{"formula": "Bi2Ga2BaO7", "sg": "R32, rhombohedral", "xc": "ML-HSE06 with spin-orbit coupling where it matters, over all directions", "conduction-band effective mass [m_e]": 1.09}
{"formula": "WGeSn (001)", "sg": "C2/m, monoclinic", "xc": "ML-DFT (r2SCAN)", "F adsorption energy (r2SCAN) [eV]": -0.33}
{"formula": "Ga3La", "sg": "P6_3/mmc, hexagonal", "xc": "ML-r2SCAN, from the Fermi surface", "mean plasma frequency [eV]": 3.88}
{"formula": "SnMnZn2O6", "sg": "P222_1, orthorhombic", "xc": "ML-r2SCAN+U", "elastic shear modulus [GPa]": 76}
{"formula": "ZnS (110) (F-43m)/NdBO3 (100) (Pnma) interface", "xc": "ML-r2SCAN+rVV10", "remark": "this method failed a lab check", "work of separation W_sep [J m⁻²]": 1.08}
{"formula": "VBa2N3 (130)", "sg": "Cmcm, orthorhombic", "xc": "ML-r2SCAN+rVV10", "ionization potential (IP) [eV]": 2.25}
{"formula": "Ge (110) (Fd-3m)/YOF (0001) (R-3m) interface", "xc": "ML-r2SCAN+rVV10", "remark": "this method failed a lab check", "work of separation W_sep [J m⁻²]": 0.35}
{"formula": "ZnSr2O3", "sg": "Cmc2_1, orthorhombic", "xc": "ML-DFT (r2SCAN)", "high-frequency dielectric constant": 3.53}
{"formula": "a-SnSe2 gate dielectric on 4H-SiC", "xc": "ML-r2SCAN with hybrid band edges", "remark": "a learned potential made the glass; this method failed a lab check", "conduction band offset (CBO, barrier for electrons) [eV]": -0.30}
{"formula": "SnRhCa2O6", "sg": "P2_1/c, monoclinic", "xc": "ML-DFT (r2SCAN)", "effective mass (holes) [m_e]": 4.8}
{"formula": "Cu4MgSc3 (102)", "sg": "P4/mmm, tetragonal", "xc": "ML-RPBE", "energy of adsorption of CO (GGA-RPBE) [eV]": -1.75}
{"formula": "a-Sb0.87Ga0.07Ge0.06", "xc": "ML-DFT (r2SCAN)", "remark": "a learned potential made the glass", "static dielectric constant ε0": 32.1}
{"formula": "Mg2Ge3O8", "sg": "Pmn21", "case": "(010) surface", "xc": "ML-DFT (r2SCAN)", "ionization potential (IP) [eV]": 7.01}
{"formula": "Ga6PtNi", "sg": "P4/mmm, tetragonal", "xc": "ML-DFT (r2SCAN)", "elastic shear modulus [GPa]": 30.3}
{"formula": "Ca (111) (Fm-3m)/ThIr5 (10-10) (P6/mmm) interface", "xc": "ML-r2SCAN+rVV10", "remark": "this method failed a lab check", "work of separation W_sep [J m⁻²]": 3.32}
{"formula": "CaTi(H2PO2)6", "sg": "R-3", "xc": "ML-r2SCAN+rVV10", "effective mass (holes) [m_e]": 5.2}
{"formula": "Si1−xGex (x = 0.78125)/InP, (001) orientation, at the in-plane lattice constant of Ge", "xc": "ML-HSE06+SOC", "remark": "this method failed a lab check", "conduction-band edge of InP above that of Si0.21875Ge0.78125 [eV]": -0.10}
{"formula": "SnAgLi2 (111)", "sg": "F-43m, cubic", "xc": "an ML model of the study of adsorption in HSE06+D4 (starting from r2SCAN's structures)", "energy of adsorption of CH3 from the D4-corrected HSE06 hybrid functional [eV]": 0.65}
{"formula": "InPd5Ca12", "sg": "Immm, orthorhombic", "xc": "ML-DFT (r2SCAN)", "formation enthalpy [eV per atom]": -0.50}
{"formula": "PtSi on diamond(001)", "xc": "ML-DFT (r2SCAN)", "interface energy E_int [J m⁻²]": 3.87}
{"formula": "Ca5Ag3", "sg": "P63/mcm", "case": "(10-11) surface", "xc": "ML-DFT (r2SCAN)", "work function [eV]": 2.85}
{"formula": "BiInO3/Ca0.5Pb0.5SnO3 on LSAT(001)", "xc": "an ML model of a dielectric-dependent hybrid+SOC", "remark": "this method failed a lab check", "valence-band edge of BiInO3 above that of Ca0.5Pb0.5SnO3 [eV]": 0.11}
{"formula": "V in Pt at 600 K", "xc": "ML-DFT (r2SCAN)", "Gibbs free energy of grain boundary segregation [eV]": 0.00}
{"formula": "Bi2TeO6 (010) (Cmce) covered by PrN (100) (Fm-3m)", "xc": "ML-r2SCAN+rVV10 with HSE06 band edges", "remark": "4f levels left out", "valence-band edge of PrN above that of Bi2TeO6 [eV]": 1.98}
{"formula": "Ba20Nb14Al21In9Pd6", "sg": "P-62m", "case": "(10-10) surface", "xc": "ML-DFT (r2SCAN)", "work function [eV]": 2.47}
{"formula": "GeHf4O10 (112)", "sg": "P-1, triclinic", "xc": "ML-r2SCAN+rVV10", "ionization potential (IP) [eV]": 7.27}
{"formula": "Mo2CuCsO8", "sg": "P-3, trigonal", "case": "V_O^{×} defect, O-rich conditions", "xc": "ML-DFT (r2SCAN)", "formation energy E_f [eV]": 1.28}
{"formula": "Ge1−xSnx (x = 0.0625)/ZnxCd1−xS (x = 0.4375), (001) orientation, at the in-plane lattice constant of GaAs", "xc": "ML-HSE06+SOC", "remark": "this method failed a lab check", "conduction-band edge of Zn0.4375Cd0.5625S above that of Ge0.9375Sn0.0625 [eV]": -0.18}
{"formula": "Ga3Hf10C6", "sg": "Pm, monoclinic", "xc": "ML-DFT (r2SCAN)", "formation enthalpy [eV per atom]": -0.87}
{"formula": "TiSc3N4 (010)", "sg": "Cmmm, orthorhombic", "xc": "an ML model of the study of adsorption in HSE06+D4 (starting from r2SCAN's structures)", "energy of adsorption of CO from the D4-corrected HSE06 hybrid functional [eV]": -0.87}
{"formula": "In0.4375Ga0.5625As0.9375Sb0.0625/GaAs0.375Sb0.625 on InAs0.875P0.125(001)", "xc": "ML-HSE06+SOC", "remark": "this method failed a lab check", "valence-band edge of In0.4375Ga0.5625As0.9375Sb0.0625 above that of GaAs0.375Sb0.625 [eV]": -0.27}
{"formula": "Na2Tl3In5Te2As9", "sg": "P-3m1", "xc": "ML-r2SCAN+rVV10", "elastic shear modulus [GPa]": 17.4}